Crystal & Method & Remark & Valence band offset (β-Ga$_{2}$O$_{3}$ relative to β-In$_{0.5}$Ga$_{1.5}$O$_{3}$) [eV] \\
\hline
β-Ga$_{2}$O$_{3}$/β-(In$_{0.25}$Ga$_{0.75}$)$_{2}$O$_{3}$, pseudomorphic on β-Ga$_{2}$O$_{3}$(001) & an ML model of a dielectric-dependent hybrid + SOC & this method failed a lab check & -0.1 \\